Values estimated by a neural network for real and hypothetical materials (not first-principles results):

BaIrO3 (space group R-3m), neutral Ba vacancy, Ba-rich
functional: ML-r²SCAN
E<sub>form</sub>: 6.6 eV

CdZn<sub>2</sub>S<sub>3</sub> (space group Fdd2), neutral vacancy on the Zn sublattice (V<sub>Zn</sub>), Zn-rich growth conditions
functional: ML-r²SCAN
E<sub>form</sub>: 4.5 eV

Ir<sub>2</sub>ZnIn (space group Fm-3m), neutral vacancy on the In sublattice (V<sub>In</sub>), In-rich growth conditions
functional: ML-r²SCAN
E<sub>form</sub>: 2.6 eV

Ca<sub>2</sub>Y<sub>2</sub>In<sub>12</sub>Si<sub>8</sub>Ir<sub>3</sub> (space group P4/nmm), neutral vacancy on the Y sublattice (V<sub>Y</sub>), Y-rich growth conditions
functional: ML-r²SCAN
E<sub>form</sub>: 3.5 eV

Zr<sub>4</sub>Y<sub>23</sub> (space group P6<sub>3</sub>/mmc), neutral vacancy on the Y sublattice (V<sub>Y</sub>), Y-rich growth conditions
functional: ML-r²SCAN
E<sub>form</sub>: 1.6 eV

CaBeB2O5 (space group P21/c), neutral Ca vacancy, Ca-rich
functional: ML-r2SCAN+U
E<sub>form</sub>: 11.3 eV

ThZrW<sub>2</sub>C<sub>4</sub> (space group P2/m), neutral vacancy on the C sublattice (V<sub>C</sub>), C-rich growth conditions
functional: ML-r²SCAN
E<sub>form</sub>: 0.4 eV

ThRh (space group Pm-3m), neutral Rh vacancy, Rh-rich
functional: ML-r²SCAN
E<sub>form</sub>: 1.8 eV

SnTaSb<sub>2</sub> (space group P6<sub>3</sub>/mmc), neutral vacancy on the Ta sublattice (V<sub>Ta</sub>), Ta-rich growth conditions
functional: ML-r²SCAN
E<sub>form</sub>: 2.1 eV

Ta3C2O2 (space group R-3m), neutral O vacancy, O-rich
functional: ML-r2SCAN+rVV10
E<sub>form</sub>: 4.9 eV

CuAg<sub>6</sub> (space group I4/mmm), neutral vacancy on the Ag sublattice (V<sub>Ag</sub>), Ag-rich growth conditions
functional: ML-r²SCAN
E<sub>form</sub>: 0.7 eV

Si<sub>9</sub>O<sub>4</sub>Br<sub>6</sub> (space group Cm), neutral vacancy on the Br sublattice (V<sub>Br</sub>), Br-rich growth conditions
functional: ML-r²SCAN
E<sub>form</sub>: 2.9 eV